Output of a DFT surrogate

[ML-RPBE] Ga₃Na₈RbP₆(0 1 3) slab (Pnma, No. 62): adsorption energy of CO by RPBE = -0.19 eV
[ML-r2SCAN] MoAl₂C₃(0 1 0) slab (Pnma, No. 62): adsorption energy of OH by r2SCAN = -1.08 eV
[ML-RPBE] Cu₁₆Mn₆Si₇(0 1 0) slab (Cm, No. 8): adsorption energy of C by RPBE = 2.57 eV
[ML-BEEF-vdW, on RPBE's structures] TiZr₂N(0 0 1) slab (Immm, No. 71): adsorption energy of OOH by BEEF-vdW = 1.47 eV
[ML-r2SCAN] LiAu3In (Cm), (22-1) surface: adsorption energy of H by r2SCAN = -0.04 eV
[ML-RPBE] KNb3V10S26 (P-6), (10-10) surface: adsorption energy of H by RPBE = -0.60 eV
[ML-RPBE] Sn₂Pd(1 0 0) slab (C2/m, No. 12): adsorption energy of COOH by RPBE = 0.15 eV
[ML-RPBE] SnPbCo₆(1 0 0) slab (P4/mmm, No. 123): adsorption energy of H by RPBE = -0.43 eV
[ML-r2SCAN] InY₃Ge₃(2 0 1̄) slab (C2/m, No. 12): adsorption energy of H by r2SCAN = -0.25 eV
[ML-RPBE] Mg₄Sb₂N(1 0 3) slab (I4/mmm, No. 139): adsorption energy of H by RPBE = -0.40 eV
[ML-RPBE] ScTa5C5 (C2/m), (010) surface: adsorption energy of O by RPBE = -1.46 eV
[ML-RPBE] ordered RbFePtGe₀.₇₅Si₀.₂₅As(0 1 0) slab (C2, No. 5): adsorption energy of C by RPBE = 4.04 eV
[ML-RPBE] AgBaP(101̄2) slab (P6₃/mmc, No. 194): adsorption energy of C by RPBE = 4.07 eV
[ML-BEEF-vdW, on RPBE's structures] InNi₇Si₂(0 0 1) slab (I4/mmm, No. 139): adsorption energy of CO by BEEF-vdW = -1.68 eV
[an ML model of the study of adsorption in HSE06 (starting from r²SCAN's structures)] SbNp8Te15 (C2/m), (001) surface: adsorption energy of S by HSE06 = -0.49 eV
[ML-r2SCAN] AlPa₂C₂(0 1 0) slab (Cmcm, No. 63): adsorption energy of O by r2SCAN = -2.51 eV
[an ML model of the study of adsorption in HSE06 (starting from r²SCAN's structures)] Fe₂Si₂O₇(0 0 1) slab (C2, No. 5): adsorption energy of O by HSE06 = 3.49 eV
[an ML model of the study of adsorption in HSE06 (starting from r²SCAN's structures)] Sr4Si7Ge7O32 (Cmce), (100) surface: adsorption energy of F by HSE06 = 0.74 eV
[ML-RPBE] Sc3Cr9Au4N2O2 (Pm), (001) surface: adsorption energy of O by RPBE = 0.04 eV
[an ML model of the study of adsorption in HSE06 (starting from r²SCAN's structures)] SrMg11Ni (C2/m), (11-2) surface: adsorption energy of S by HSE06 = -2.44 eV
[ML-RPBE] Nb₅Pd₄(3 0 1) slab (I4/mmm, No. 139): adsorption energy of N by RPBE = -2.03 eV
[ML-r2SCAN] CrSn2 (P3m1), (10-11) surface: adsorption energy of Cl by r2SCAN = -1.22 eV
[an ML model of the study of adsorption in HSE06 (starting from r²SCAN's structures)] Al₅Pt₈As₃Se₈(0 0 1) slab (P1, No. 1): adsorption energy of S by HSE06 = 0.02 eV
[ML-r2SCAN] CuSc₂Si(1 0 4) slab (Amm2, No. 38): adsorption energy of O by r2SCAN = -2.92 eV
[an ML model of the study of adsorption in HSE06 (starting from r²SCAN's structures)] Rh₂RuNi(0 2 1) slab (Pmmm, No. 47): adsorption energy of F by HSE06 = -0.17 eV
[ML-RPBE] Ni₃LiB₂(0001) slab (P6₂22, No. 180): adsorption energy of Cl by RPBE = -1.76 eV
[ML-r2SCAN] Sn₅Ga₃(0 0 1) slab (P4/mmm, No. 123): adsorption energy of H by r2SCAN = 0.46 eV
[ML-BEEF-vdW, on RPBE's structures] Re₃Si(1 1 0) slab (P4₂/n, No. 86): adsorption energy of CO by BEEF-vdW = -1.73 eV
[ML-RPBE] O₂Co₂In(1 2 1) slab (Immm, No. 71): adsorption energy of H by RPBE = -0.17 eV
[an ML model of the study of adsorption in HSE06+D4 (starting from r²SCAN's structures)] TaTi₂Ge₂(2 1 1) slab (P4/mbm, No. 127): adsorption energy of F by HSE06+D4 = -2.75 eV
[ML-RPBE] Ho2Pt2In (P4/mbm), (001) surface: adsorption energy of O by RPBE = -1.76 eV
[ML-RPBE] NiSb₅SnGe(1 0 1) slab (Pm, No. 6): adsorption energy of H by RPBE = 0.09 eV